These calculated values have been blurred a little, so none is exact

| Compound | Symmetry | System | Functional | Remark | Result |
|---|---|---|---|---|---|
| monoclinic HfO2 | P21/c | Si on Hf's site next to Y on Hf's site | approximate HSE06 | the host may rearrange around Si_Hf–Y_Hf(+1) | transition level above valence band (+1/0) 0.37 eV |
| α-quartz SiO2 | P3221 | As_Si-V_Si complex | approximate HSE06 | As_Si–v_Si(-3) may not be converged; the host may rearrange around v_Si(-2) | complex binding energy for total charge -3 2.09 eV |
| wurtzite AlN | - | Hf occupying one Al site in the first coordination shell of Zn on the Al sublattice | approximate HSE06 | - | position of the 0/-1 level above the VBM 5.62 eV |
| hexagonal La2O3 | P-3m1 | Sr substituting for La paired with substitutional Zr on the La sublattice | approximate HSE06 | - | binding energy (positive if they attract) (Sr_La(-1) + Zr_La(+1) → Sr_La–Zr_La(0)) 0.02 eV |
| wurtzite BeO | - | single Li atom replacing Be paired with the Li-on-Be substitution at nearest-neighbour distance | approximate HSE06 | - | binding energy at E_F = the valence band's top 0.23 eV |
| bixbyite In2O3 | Ia-3 | complex of a single N atom replacing O and a vacancy on the O sublattice at nearest-neighbour separation | approximate HSE06 | - | reaction energy gain for N_O(-1) + v_O(+2) → N_O–v_O(+1) 1.46 eV |
| β-Ga2O3 | - | Al on the Ga site next to substitutional S on the O sublattice | approximate HSE06 | - | +2/0 thermodynamic level (from VBM) 1.88 eV |
| Hf0.5Zr0.5O2 in hafnia's polar orthorhombic form, with Hf and Zr in alternate (001) planes | - | La_Hf-Ti_Hf complex | approximate HSE06 | - | -2/-3 ionization level above the VBM 4.78 eV |
| α-Al2O3 | - | C on O's site next to Ti on Al's site | approximate HSE06 | - | stabilization energy of the pair in C_O(-1) + Ti_Al(0) → C_O–Ti_Al(-1) 1.94 eV |
| rutile SnO2 | - | nearest-neighbor pair of substitutional In on the Sn sublattice and Ga on the Sn site | approximate HSE06 | - | binding energy (positive if they attract) (Ga_Sn(0) + In_Sn(-1) → Ga_Sn–In_Sn(-1)) 0.31 eV |
| wurtzite ZnO | P63mc | Li at a Zn site next to substitutional Li on the Zn sublattice | approximate HSE06 | Li_Zn probably holds its hole too weakly here | binding energy when E_F lies at the conduction band's bottom -0.43 eV |
| β-Si3N4 | - | Mg occupying one Si site next to P at a site normally held by Si | approximate HSE06 | - | binding energy (positive if they attract) (Fermi level at the valence band's top) 0.66 eV |